Surrogate-model predictions

## Ba2ZnO3(001) with a TmMg(100) overlayer
ML-estimated r2SCAN+rVV10 results
remark: this method failed a lab check: work of separation
work of separation: 1.54 J/m²

## InP(110) with a Th(100) overlayer
ML-estimated r2SCAN+rVV10 results
remark: this method failed a lab check: work of separation
work of separation: 2.34 J/m²

## P6422 TaSi2(10-10) on I-42d AgAlTe2(101)
ML-estimated r2SCAN+rVV10 results
remark: this method failed a lab check: work of separation
work of separation: 1.37 J/m²

## Pd3B(001) with a Ti(10-11) overlayer
ML-estimated r2SCAN+rVV10 results
work of separation: 4.34 J/m²

## Pd2B(010) with an YCo5(11-21) overlayer
ML-estimated r2SCAN+rVV10 results
work of separation: 3.59 J/m²

## CoPt(001) with a Pt3Ge(112) overlayer
ML-estimated r2SCAN+rVV10 results
work of separation: 4.21 J/m²

## C2/m CuAl(11-2) on P-4m2 CdZnTe2(100) [zincblende (110)]
ML-estimated r2SCAN+rVV10 results
remark: this method failed a lab check: work of separation
work of separation: 1.02 J/m²

## CaZn2P2(0001) with a hexagonal CdS(0001)A overlayer
ML-estimated r2SCAN+rVV10 results
work of separation: 0.75 J/m²

## SrY2O4(001) with an Ag2O(100) overlayer
ML-estimated r2SCAN+rVV10 results
work of separation: 1.42 J/m²

## Fm-3m RbH(110) on Pnma YCuS2(100)
ML-estimated r2SCAN+rVV10 results
work of separation: 0.63 J/m²

## Pt(100) with a Pt2Si(101) overlayer
ML-estimated r2SCAN+rVV10 results
work of separation: 3.43 J/m²

## YRh2(100) with a Gd2BiO2(101) overlayer
ML-estimated r2SCAN+rVV10 results
work of separation: 2.35 J/m²